Estimates, from a fitted model

For each compound: ML-estimated Debye temperature [K]; ML-estimated bulk modulus B [GPa]
Lu<sub>3</sub>Ge<sub>7</sub> 300 87
rhombohedral P<sub>3</sub>Zn<sub>4</sub> (space group R-3m, #166) 340 73
Ni<sub>2</sub>TiO<sub>4</sub> 580 184
rhombohedral Nb<sub>8.3</sub>Fe<sub>4.7</sub> (space group R-3m, #166) 390 206
Pd<sub>7</sub>In<sub>4</sub>As<sub>6</sub> 210 102
SiSbAu 220 69
LiRhGe2 (space group Fm-3m) 320 111
Y2Co12Sb7 340 130
Co<sub>2</sub>In<sub>9</sub>Yb 210 70
Y<sub>3</sub>Si<sub>4</sub>Pd<sub>4</sub> 340 128
NiSbSeO 220 59
Co<sub>2</sub>BaSe<sub>3</sub> 210 39.8
Y2TiAlC2 490 113
Tl2SiO5 310 110
MgPd<sub>2</sub>Sb<sub>0.2</sub>Bi<sub>0.8</sub> 170 98
Sb<sub>0.5</sub>Te<sub>1.22</sub>As<sub>1.5</sub>Se<sub>0.98</sub>S<sub>0.74</sub> 190 33.5
SrRhO3 410 169
LaFePO<sub>0.95</sub>F<sub>0.05</sub> 360 98
cubic IrMgTb<sub>4</sub> (space group F-43m, #216) 190 65
TbNiAs (space group P63/mmc) 300 102
Sm<sub>0.34</sub>Ho<sub>1.66</sub>Ni<sub>0.95</sub>Si<sub>2.95</sub> 410 107
Mo<sub>3</sub>Sn<sub>7</sub> 270 108
PdNb<sub>3</sub>Ba 220 92
cubic Eu<sub>0.5</sub>Sr<sub>0.5</sub>Ni<sub>4</sub>Sb<sub>12</sub> (space group Im-3, #204) 250 79